AgZnSbTe<sub>4</sub> (#82) | ML-r2SCAN | conduction-band density-of-states effective mass 0.6 mₑ